Machine-learning estimates, not calculations

Q: What does estimated r2SCAN give for vacancy-mediated hafnium diffusion in SiC (F-43m) (3C, on Si's site, paired with a vacancy of Si, charge -2)?
A: The migration enthalpy is 3.78 eV.

Q: What does ML-HSE06 give for one O atom in an interstitial position as a nearest neighbour of a vacancy on the Hf sublattice in monoclinic HfO2?
A: The association energy for v_Hf(-2) + O_i(0) → v_Hf–O_i(-2) is 2.07 eV.

Q: What does surrogate HSE06 give for N on O's site next to Si on O's site in theta-Al2O3 (C2/m)?
A: The fixed-charge binding energy for N_O(0) + Si_O(0) → N_O–Si_O(0) is 2.09 eV.